Estimates, from a fitted model

# ML-estimated workfunction [electron-volts]
As2Fe2Nd is 3.64
Ti8Cr7 is 4.06
HgH5CBr3N2 is 5.00
La0.45Ba0.55B6 [No. 221] is 2.60
AlAu is 4.64
Rh0.06Ni0.94C0.96 [No. 225] is 5.05
KB15 is 3.43
Ti5WC6 [C2/m] is 4.17
CsFe0.6Ni1.4Sn2 is 1.96
EuInTeS2 [R-3m] is 4.37
Cs2Si0.87Al0.13S4 [No. 14] is 4.06
I2O7 is 6.55
Mg2V2Si2O11 is 5.71
SiO is 4.76
VGe is 4.49
As2Ni2Tc is 4.87